Q: What does ML-r2SCAN+rVV10 give for AgScS<sub>2</sub> [Pmn2<sub>1</sub>, orthorhombic] (T = 300 K)?
A: The isotopically pure κ<sub>ph</sub> is 1.10 W/mK.

Q: What does ML-r2SCAN+rVV10 give for Fm-3m KCl(100) on I4/mmm Sr3Ti2O7(001) (remark: this method failed a lab check)?
A: The interface separation energy is 0.45 J m-2.

Task: estimate the ML-r2SCAN with hybrid band edges result for the Ti<sub>0.7</sub>Si<sub>0.3</sub>O<sub>1.71</sub>N<sub>0.19</sub>/GaN interface (remark: a learned potential made the glass; this method failed a lab check).
Answer: conduction band offset (CBO, Ti<sub>0.7</sub>Si<sub>0.3</sub>O<sub>1.71</sub>N<sub>0.19</sub> minus GaN) 1.05 eV

Q: What does ML-r2SCAN+rVV10 with HSE06 band edges give for orthorhombic Ag<sub>3</sub>PS<sub>4</sub>(100) covered by tetragonal YPO<sub>4</sub>(100)?
A: The band offset VBM(YPO<sub>4</sub>) − VBM(Ag<sub>3</sub>PS<sub>4</sub>) is -2.51 eV.

Task: estimate the ML-r2SCAN+U and PBEsol+U result for CrTi<sub>23</sub>O<sub>48</sub> [Pmmm, orthorhombic].
Answer: electronic contribution to the dielectric constant 8.00

Task: estimate the ML-r2SCAN+U+rVV10 result for the (100) face of Mg<sub>2</sub>Mn<sub>3</sub>O<sub>8</sub> [C2/m, monoclinic].
Answer: IP 5.83 eV

Task: estimate the ML-r2SCAN with HSE06's shift result for glassy Al<sub>18.4</sub>Si<sub>10.4</sub>W<sub>9.6</sub>O<sub>30.8</sub>N<sub>30.8</sub> (remark: a learned potential made the glass; this method failed a lab check).
Answer: estimated Tauc band gap 3.63 eV

Q: What does ML-r2SCAN give for the (101) surface of CaGd2O4 [Cmcm]?
A: The γ<sub>surf</sub> is 1.00 J m-2.